Estimates, from a fitted model

Each compound, then its ML-estimated thermal conductivity κ [W/(m K)]
BaDyFS3Sr | 1.38
CrOCl0.2I0.8 | 4.21
silver gallium telluride Ag3GaTe3 | 0.370
Rb2B2S7 | 1.29
Mg2CoO3 | 9.1
hafnium thallium magnesium selenide HfTl2MgSe4 | 0.59
cesium zinc gallium fluoride Cs2ZnGaF7 | 1.25
Sr4GdB3O10 | 1.53